Estimates for ideal, clean interfaces

{"formula": "P3m1 CuScS2(11-20) on I-42d CdSiAs2(101)", "xc": "ML-predicted r2SCAN+rVV10", "work of separation [J/m²]": 0.54}
{"formula": "orthorhombic Ca₃SiO (001) on rhombohedral Y₆WO₁₂ (01-12)", "xc": "ML-predicted r2SCAN+rVV10", "work of separation [J/m²]": 1.8}